Neural-network predictions for real and hypothetical materials:

formula, functional, electron barrier height [eV]
CoAl (110) on top of AlF₃ (10−10), ML-r²SCAN+rVV10 with HSE06 band edges, 2.8
Re(0001) on In2O3(11−20) (corundum structure), ML-r²SCAN+rVV10 with HSE06 band edges, -0.5
V (110) on top of AlF₃ (10−10), ML-r²SCAN+rVV10 with HSE06 band edges, 3.5
In (101) on top of Ta₃N₅ (011), ML-r²SCAN+rVV10 with HSE06 band edges, 0.0